ML-HSE predicts that Zr3Fe4Ga2Si2 (space group Immm) has an estimated E_g of 0.0 eV.

ML-HSE gives Rb6PdGe2O2S6 (space group P21/c) an estimated E_g of 3.2 eV.

ML-HSE predicts that Gd12Sn5S28 (space group P3) has an estimated E_g of 2.5 eV.

ML-HSE predicts that NaLi2MoF8 (space group I-4) has an estimated E_g of 2.5 eV.

ML-HSE predicts that Pr2Ag4Sn2CCl10 (space group P-1) (remark: 4f levels left out) has an estimated E_g of 2.9 eV.

ML-HSE predicts that MnNpF6 (space group Fm-3m) has an estimated E_g of 3.6 eV.

ML-HSE gives Ba2YCu2NbO8 (space group P-3m1) an estimated E_g of 2.8 eV.

ML-HSE06+D3 predicts that PdAl2Te4 (space group P-3m1) has an estimated E_g of 0.7 eV.

ML-G0W0 with spin-orbit coupling gives TlCuFe2Se2S2 (space group I-4m2) an estimated E_g of 1.0 eV.

ML-HSE gives silver hydrogen phosphate (Ag2HPO4) (space group Pmn21) an estimated E_g of 2.7 eV.

ML-HSE predicts that NaCaCuCl4 (space group P4122) has an estimated E_g of 4.3 eV.

ML-HSE predicts that CaLi2S2 (space group P2) has an estimated E_g of 4.1 eV.

ML-HSE predicts that Ag8BSe6 (space group Pmn21) has an estimated E_g of 0.0 eV.

ML-HSE gives Li3KTl2H6 (space group P-3m1) an estimated E_g of 1.8 eV.

ML-HSE predicts that BaIn2F8 (space group C2/m) has an estimated E_g of 6.2 eV.

ML-HSE predicts that Sn3O2I2 (space group Pnma) has an estimated E_g of 2.1 eV.

ML-HSE predicts that Sr3Zr4Ni4H18 (space group Cmcm) has an estimated E_g of 0.0 eV.

ML-HSE predicts that RbLiBe3O4 (space group P-1) has an estimated E_g of 6.6 eV.

ML-HSE predicts that CaVGaO5 (space group P1) has an estimated E_g of 3.8 eV.

ML-HSE gives C13H15N3S (space group P43212) an estimated E_g of 4.2 eV.

ML-HSE gives Sc2PtGe2 (space group Iba2) an estimated E_g of 0.0 eV.

ML-HSE predicts that CdAl4Sb4S (space group R3m) has an estimated E_g of 1.3 eV.

ML-HSE gives C3N3Cl3 (space group C2/c) an estimated E_g of 5.2 eV.

ML-HSE gives C14H14O2S2 (space group C2/c) an estimated E_g of 3.8 eV.

ML-G0W0 with spin-orbit coupling gives strontium metaniobate (SrNb2O6) (space group Pmma) an estimated E_g of 3.7 eV.

ML-HSE gives FrLiCdSe2 (space group I-4m2) an estimated E_g of 2.5 eV.

ML-DD-r2SCANH with spin-orbit coupling gives NaGeSiN3 (space group P21) an estimated E_g of 5.9 eV.

ML-HSE predicts that Lu5H16S2O9P2Zn (space group P-1) has an estimated E_g of 3.8 eV.

ML-GW (G0W0@r2SCAN) gives FeRuGe3 (space group P-4c2) an estimated E_g of 0.5 eV.

ML-HSE predicts that Mg5NiSe6 (space group P-3m1) has an estimated E_g of 2.3 eV.

ML-HSE predicts that Ca3In6Bi2Sb6 (space group P-3) has an estimated E_g of 0.1 eV.

ML-HSE gives As2O5Te (space group C2/c) an estimated E_g of 4.0 eV.